Machine-learning estimates, not calculations

| formula | system | functional | binding energy of the complex (positive = bound) for Au_Si′ + Br_C^{••} → (Au_Si–Br_C)^{•} [eV] |
|---|---|---|---|
| 4H-carborundum | Au-Br pair (AuSi–BrC) | surrogate HSE06 | 3.62 |